Within ML-HSE06 hybrid DFT, MgZnAl2SnS3 (space group P21) is found to have an E_f of -0.85 eV/atom.

YbCrGe2O7 (space group C2) was studied in ML-r2SCAN meta-GGA, where its E_f equals -2.35 eV/atom.